Machine-learning estimates, not calculations

I4/m Nb5Te4(100) on Pnnm Zr2Se(110)
functional: ML-predicted r2SCAN+rVV10
interface separation energy: 1.13 J/m^2

V3B2(201) on a SrS2(112) substrate
functional: ML-predicted r2SCAN+rVV10
remark: this method failed a lab check: work of separation
interface separation energy: 3 J/m^2

NbB2(0001) on a TmTl(111) substrate
functional: ML-predicted r2SCAN+rVV10
interface separation energy: 3.26 J/m^2

Pm(0001) on a Hf(10-11) substrate
functional: ML-predicted r2SCAN+rVV10
interface separation energy: 2.67 J/m^2

Pd4Se(100) on a CuS2(110) substrate
functional: ML-predicted r2SCAN+rVV10
interface separation energy: 2.38 J/m^2

TaSi2(0001) on an AlF3(0001) substrate
functional: ML-predicted r2SCAN+rVV10
remark: this method failed a lab check: work of separation
interface separation energy: 0.86 J/m^2

VH2(110) on a ZrN(100) substrate
functional: ML-predicted r2SCAN+rVV10
interface separation energy: 2.32 J/m^2

P213 PdGa(110) on I4/mmm Sr2ZnN2(110)
functional: ML-predicted r2SCAN+rVV10
remark: this method failed a lab check: work of separation
interface separation energy: 1.64 J/m^2

P-6m2 WC(10-10) on P6422 TaSi2(10-11)
functional: ML-predicted r2SCAN+rVV10
interface separation energy: 4.23 J/m^2

NiAl(110) on an InI(001) substrate
functional: ML-predicted r2SCAN+rVV10
remark: this method failed a lab check: work of separation
interface separation energy: 0.68 J/m^2

BaAg5(10-10) on a LaCd(100) substrate
functional: ML-predicted r2SCAN+rVV10
interface separation energy: 1.98 J/m^2

NdPt2(111) on a BiOCl(001) substrate
functional: ML-predicted r2SCAN+rVV10
remark: this method failed a lab check: work of separation
interface separation energy: 1.06 J/m^2